interface between a-Be₀.₉Y₀.₁O₁.₀₅ and GaN / ML-r²SCAN with hybrid band edges (remark: a learned potential made the glass; this method failed a lab check) / electron barrier 2.71 eV
amorphous Al0.6Si0.4O1.7 on InGaAs2 / ML-r²SCAN with hybrid band edges (remark: a learned potential made the glass; this method failed a lab check) / electron barrier 3.92 eV
interface between a-La₀.₆Y₀.₄O₁.₅ and 1L-MoS₂ / ML-r²SCAN with hybrid band edges (remark: a learned potential made the glass; this method failed a lab check) / electron barrier 3.69 eV
interface between a-Al₀.₇Ti₀.₃ON₀.₄₃ and GaN / ML-r²SCAN with hybrid band edges (remark: a learned potential made the glass; this method failed a lab check) / electron barrier 1.10 eV
interface between a-Ho₀.₈Ta₀.₂S₁.₇ and GaN / ML-r²SCAN with hybrid band edges (remark: a learned potential made the glass; this method failed a lab check; 4f levels left out) / electron barrier 0.87 eV
interface between a-GeZnO₃ and InAs / ML-r²SCAN with hybrid band edges (remark: a learned potential made the glass; this method failed a lab check) / electron barrier 1.59 eV
amorphous Tm2O3 on 4H-SiC / ML-r²SCAN with hybrid band edges (remark: a learned potential made the glass; this method failed a lab check; 4f levels left out) / electron barrier -0.08 eV
interface between a-P₀.₇Sm₀.₃O₂.₂ and 4H-SiC / ML-r²SCAN with hybrid band edges (remark: a learned potential made the glass; this method failed a lab check; 4f levels left out) / electron barrier 3.69 eV
interface between a-Si₀.₇Dy₀.₃O₁.₁₃N₀.₄₈ and GaAs / ML-r²SCAN with hybrid band edges (remark: a learned potential made the glass; this method failed a lab check; 4f levels left out) / electron barrier 2.66 eV
interface between a-B₂Ca₂O₅ and AlGaAs₂ / ML-r²SCAN with hybrid band edges (remark: a learned potential made the glass; this method failed a lab check) / electron barrier 1.82 eV
interface between a-GeZrO₃ and 4H-SiC / ML-r²SCAN with hybrid band edges (remark: a learned potential made the glass; this method failed a lab check) / electron barrier 0.42 eV
interface between a-Ge₂Lu₂O₇ and 1L-WSe₂ / ML-r²SCAN with hybrid band edges (remark: a learned potential made the glass; this method failed a lab check) / electron barrier 0.82 eV
interface between a-Nd₀.₈La₀.₂O₁.₅ and Si₃Ge / ML-r²SCAN with hybrid band edges (remark: a learned potential made the glass; this method failed a lab check; 4f levels left out) / electron barrier 1.88 eV
interface between a-Mg₀.₇Si₀.₃O₀.₉₅N₀.₂₄ and Ge / ML-r²SCAN with hybrid band edges (remark: a learned potential made the glass; this method failed a lab check) / electron barrier 2.57 eV
interface between a-Hf₀.₇In₀.₃O₁.₈₅ and 4H-SiC / ML-r²SCAN with hybrid band edges (remark: a learned potential made the glass; this method failed a lab check) / electron barrier -0.38 eV
interface between a-Nb₀.₇Ba₀.₃O₂.₀₅ and 4H-SiC / ML-r²SCAN with hybrid band edges (remark: a learned potential made the glass; this method failed a lab check) / electron barrier -0.11 eV
interface between a-Mg₀.₇Si₀.₃O₁.₃ and 1L-WS₂ / ML-r²SCAN with hybrid band edges (remark: a learned potential made the glass; this method failed a lab check) / electron barrier 2.77 eV
interface between a-Al₀.₈Lu₀.₂O₁.₅ and InAs / ML-r²SCAN with hybrid band edges (remark: a learned potential made the glass; this method failed a lab check) / electron barrier 3.53 eV
amorphous Lu0.8Ga0.2O1.5 on GaSb / ML-r²SCAN with hybrid band edges (remark: a learned potential made the glass; this method failed a lab check) / electron barrier 1.85 eV
interface between a-Si₀.₈Tm₀.₂O₁.₉ and GaN / ML-r²SCAN with hybrid band edges (remark: a learned potential made the glass; this method failed a lab check; 4f levels left out) / electron barrier 3.56 eV
interface between a-Lu₂Hf₂O₇ and GaN / ML-r²SCAN with hybrid band edges (remark: a learned potential made the glass; this method failed a lab check) / electron barrier 1.71 eV
amorphous Ta0.7Dy0.3O2.2 on Si / ML-r²SCAN with hybrid band edges (remark: a learned potential made the glass; this method failed a lab check; 4f levels left out) / electron barrier 0.91 eV
amorphous Hf0.8Ge0.2N1.2 on GaSb / ML-r²SCAN with hybrid band edges (remark: a learned potential made the glass; this method failed a lab check) / electron barrier 1.07 eV
interface between a-Nb₀.₅Zr₀.₅O₁.₆₄N₀.₄₁ and 1L-WSe₂ / ML-r²SCAN with hybrid band edges (remark: a learned potential made the glass; this method failed a lab check) / electron barrier -0.19 eV